Surrogate-model predictions

With ML-predicted HSE06, we obtain for the Ti_Al–W_Al center in alpha-Al2O3 a binding energy of the complex ((Ti_Al–W_Al)[3+] formed from Ti_Al[+] + W_Al[2+], > 0 is attractive) of -0.78 eV.